Machine-learning estimates, not calculations

compound & case & theory & result \\
\hline
silicon & Li_i-Mn_i complex & estimated HSE06 & fixed-charge binding energy for Li_i(+1) + Mn_i(0) → Li_i–Mn_i(+1) 0.3 eV \\
theta-Al2O3 & extra Ni atom between lattice sites and P occupying one O site side by side & ML-predicted HSE06 & binding energy (positive if they attract) (P_O(0) + Ni_i(+1) → P_O–Ni_i(+1)) 1.48 eV \\